Approximate values from a learned model (not first-principles results):

ML-DD-RSH-CAM gives an O interstitial (O_i) in CaSi2O5 in Pnma (remark: further charges may be stable) an E(0/-) - E_VBM of 5.19 eV.

ML-DD-RSH-CAM predicts that Cl on S's site in AgCd2AlS4 in I-42m (remark: further charges may be stable) has an E(0/-) - E_VBM of 3.27 eV.

ML-HSE06 hybrid DFT gives a N-for-O substitution (NO) in BiGaTeO6 in P312 (remark: further charges may be stable) an E(0/-) - E_VBM of 1.12 eV.

ML-r²SCAN with HSE06 band edges predicts that a Pd-on-Li antisite defect (PdLi) in Li2PdO2 in Immm (remark: further charges may be stable) has an E(0/-) - E_VBM of 2.39 eV.